# A fitted model's guesses

crystal  symmetry  system  theory  remark  result
W (110) on a C (111) (diamond structure) substrate  -  -  ML-r2SCAN+rVV10  this method failed a lab check  work of separation W_sep 3.0 J m⁻²
Mg30HgZnSe31  Cm, #8  -  ML-r2SCAN+rVV10  -  bulk modulus B_0 49 GPa
In6As2Se5S  P1, #1  Va(Se) center  ML-DFT-HSE06  further charges may be stable  charge-state transition level (−/0) referenced to the VBM 1.4 eV
V3Ga2NiTe9Pt2  Cm, #8  -  ML-r2SCAN+rVV10  -  modulus of rigidity 29 GPa